Machine-learning estimates, not calculations

P6/mmm SrPd5(0001) on Pm-3m TmIn3(111); ML-r2SCAN+rVV10; work of separation: 3.46 J/m²
film of P-62m Pd2Si (0001) on Pnma Ca3AsN (110); ML-r2SCAN+rVV10 (remark: this method failed a lab check: work of separation); work of separation: 1.52 J/m²
P21/c Ba2TiO4(001) on Pnnm Bi2O2S(110); ML-r2SCAN+rVV10; work of separation: 0.87 J/m²
V (110)/zinc blende-structured BN (110) interface; ML-r2SCAN+rVV10 (remark: this method failed its lab check); work of separation: 3.52 J/m²
film of Im-3m Ta (110) on Pnma Ca3SiO (001); ML-r2SCAN+rVV10 (remark: this method failed a lab check: work of separation); work of separation: 1.21 J/m²
film of P63/mmc Co (10-10) on Pna21 ZnCl2 (100); ML-r2SCAN+rVV10 (remark: this method failed a lab check: work of separation); work of separation: 1.11 J/m²
CuZn(110) on CaTiO3(001) (orthorhombic perovskite structure); ML-r2SCAN+rVV10 (remark: this method failed a lab check: a work of adhesion's change between two substrates); work of separation: 0.87 J/m²
film of Cmcm HfGe2 (021) on Pm-3m LuPd (110); ML-r2SCAN+rVV10; work of separation: 2.4 J/m²
P4/mmm FePt(100) on Pm-3m TiRu(111); ML-r2SCAN+rVV10; work of separation: 4.76 J/m²
film of P-3m1 CaCd2Sb2 (0001) on Fd-3m Ge (100); ML-r2SCAN+rVV10; work of separation: 1 J/m²
film of I4/mcm RbN3 (100) on P-3m1 MgI2 (0001); ML-r2SCAN+rVV10; work of separation: 0.2 J/m²
film of Fm-3m Rb2S (110) on P-43m Cu3TaSe4 (110); ML-r2SCAN+rVV10; work of separation: 1.15 J/m²
film of P4132 Ta3Al2C (100) on Pca21 HfO2 (100); ML-r2SCAN+rVV10 (remark: this method failed a lab check: work of separation); work of separation: 2.23 J/m²
Pm-3m TbMg(110) on Pnma NdGaO3(110); ML-r2SCAN+rVV10 (remark: this method failed a lab check: work of separation); work of separation: 2.19 J/m²
film of Fm-3m Co (111) on P-31m Ta2N (0001); ML-r2SCAN+rVV10; work of separation: 5.57 J/m²
Fm-3m Pb(100) on P2/c InNbO4(010); ML-r2SCAN+rVV10 (remark: this method failed a lab check: work of separation); work of separation: 0.62 J/m²
film of P21/m MoTe2 (001) on I4/mcm CuAl2 (110); ML-r2SCAN+rVV10; work of separation: 0.69 J/m²
Pm-3m YbHg(111) on Fm-3m Li2O(111); ML-r2SCAN+rVV10 (remark: this method failed a lab check: work of separation); work of separation: 0.59 J/m²
film of P63/mcm Zr5Si3 (10-10) on Pnma LaScO3 (001); ML-r2SCAN+rVV10 (remark: this method failed a lab check: work of separation); work of separation: 2.39 J/m²
Fm-3m Co2MnGa(110) on P-43m Cu3TaTe4(100); ML-r2SCAN+rVV10 (remark: this method failed a lab check: work of separation); work of separation: 1.33 J/m²
film of I4/mcm AgAuF4 (100) on P41212 SiO2 (001); ML-r2SCAN+rVV10; work of separation: 1.87 J/m²
film of Pm-3m TiTc (100) on P-3m1 CaCd2As2 (0001); ML-r2SCAN+rVV10 (remark: this method failed a lab check: work of separation); work of separation: 2.28 J/m²
film of P6/mmm YB2 (11-20) on P213 ZrOS (110); ML-r2SCAN+rVV10 (remark: this method failed a lab check: work of separation); work of separation: 2.37 J/m²
P-42m AgIn5Se8(001) on Pm-3m KMgH3(110); ML-r2SCAN+rVV10; work of separation: 0.46 J/m²